These calculated values have been blurred a little, so none is exact.

The energy change on moving the impurity from the main interface site to the Ge site in the first atomic layer of Si$_{0.75}$Ge$_{0.25}$ obtained with approximate DFT-r2SCAN for Mg in place of Ge or Si at the interface of Si0.75Ge0.25 on Si(110) (1.19×10¹⁴ per cm²) (remark: another sort of site lies lower; the alloy is an ordered stand-in) is about 0.04 eV.
For the Ge/Si(001) heterostructure with an interfacial Ge or Si atom replaced by C (1.69·10¹⁴ at./cm²), we find the approximate DFT-r2SCAN ΔE vs. main interface site (Ge site, atomic layer 1 of Ge) to be about 0.1 eV.
At the approximate DFT-r2SCAN level, the energy for Ga-site substitution in the GaAs interior with respect to the main interfacial site for interfacial Mg occupying Al or Ga lattice sites in the Al$_{0.5}$Ga$_{0.5}$As/GaAs(001) heterostructure (1.56·10¹⁴ at./cm²) is about 0.01 eV.
Approximate DFT-HSE06 puts the energy change on moving the impurity from the main interface site to the Ge site in the first atomic layer of Si$_{0.5}$Ge$_{0.5}$ for the Si$_{0.5}$Ge$_{0.5}$/Si(110) heterostructure with an interfacial Ge or Si atom replaced by Bi (1.19·10¹⁴ at./cm²) (remark: the alloy is an ordered stand-in) at about 0.0 eV.
The approximate DFT-r2SCAN result for the energy change on moving from the main interface site to an interstitial site in the interior of Al$_{0.25}$Ga$_{0.75}$N of Al$_{0.25}$Ga$_{0.75}$N on GaN(0001) with F incorporated interstitially at the interface (2.85·10¹⁴ at./cm²) is about 0.1 eV.
